Machine-learning estimates, not calculations

HfSiO4 [I41/amd], Be on Hf's site next to a vacancy of Si by ML-estimated HSE06 hybrid DFT => Eb for Be_Hf^-2 + V_Si^0 -> (Be_Hf-V_Si)^-2 (isolated defects minus complex) 0.93 eV
IGZO [P2/m], Sn-Ca pair (Sn_Ga–Ca_Ga), modeled as an ordered alloy by ML-predicted HSE06 hybrid DFT => Eb for neutral defects (isolated defects minus complex) 2.88 eV
baddeleyite-type hafnia, Li-Fe pair (Li_i–Fe_Hf) by ML-predicted HSE06 hybrid DFT (remark: shallow levels aren't counted) => (+2/+1) CTL above the VBM 0.39 eV
3C-silicon carbide, Pd-P pair (Pd_C–P_Si) by ML-HSE06 hybrid DFT (remark: shallow levels aren't counted) => (0/-1) CTL below the CBM 0.56 eV
wurtzite gallium nitride, O-P pair (O_i–P_N) by surrogate HSE06 hybrid DFT (remark: shallow levels aren't counted) => (+2/0) CTL above the VBM 0.98 eV
HZO [Pc], Mg-In pair (Mg_Zr–In_Zr), modeled as an ordered alloy by ML-estimated HSE06 hybrid DFT => Eb for Fermi energy at the conduction band edge (isolated defects minus complex) -0.22 eV
diamond cubic silicon [Fd-3m], Fe-Zn pair (Fe_i–Zn_Si) by ML-predicted HSE06 hybrid DFT => Eb for neutral defects (isolated defects minus complex) 1.72 eV
wurtzite AlN [P63mc], interstitial Fe next to interstitial H by ML-estimated HSE06 hybrid DFT => Eb for Fe_i^0 + H_i^-1 -> (Fe_i-H_i)^-1 (isolated defects minus complex) 0.32 eV
rutile GeO2 [P42/mnm], In on Ge's site next to Na on Ge's site by surrogate HSE06 hybrid DFT => Eb for neutral defects (isolated defects minus complex) 1.04 eV
α-quartz silica, P-B pair (P_O–B_Si) by ML-predicted HSE06 hybrid DFT (remark: shallow levels aren't counted) => (-1/-2) CTL above the VBM 5.84 eV
monoclinic zirconium dioxide [P21/c], Hf-Ca pair (Hf_Zr–Ca_Zr) by ML-predicted HSE06 hybrid DFT => Eb for Ca_Zr^-2 + Hf_Zr^0 -> (Ca_Zr-Hf_Zr)^-2 (isolated defects minus complex) 0.02 eV
rhombohedral LaAlO3 [R-3c], Ni on La's site next to P on La's site by ML-HSE06 hybrid DFT (remark: shallow levels aren't counted) => (-1/-2) CTL below the CBM 1.17 eV
cubic indium(III) oxide, Cl-Be pair (Cl_i–Be_In) by ML-estimated HSE06 hybrid DFT (remark: shallow levels aren't counted) => (+1/0) CTL above the VBM 0.83 eV
α-Al2O3 [R-3c], N on O's site next to Ta on Al's site by ML-predicted HSE06 hybrid DFT => Eb for neutral defects (isolated defects minus complex) 4.08 eV
hexagonal boron nitride, diffusion of interstitial Cr, q=+1 by estimated r2SCAN meta-GGA => migration barrier 0.31 eV
zinc-blende indium phosphide, Ta-P pair (Ta_In–P_In) by ML-HSE06 hybrid DFT (remark: shallow levels aren't counted) => (+3/+2) CTL below the CBM 1.09 eV